Machine-learning estimates, not calculations

ML-r²SCAN+rVV10 run on PtCoO2(0001) on InN(0001)A (remark: this method failed a lab check: work of separation) finished: work of separation = 3.88 J/m²
ML-r²SCAN+rVV10 run on P63/mmc Re(0001) on P63mc CdS(0001)B (remark: this method failed a lab check: work of separation) finished: work of separation = 2.63 J/m²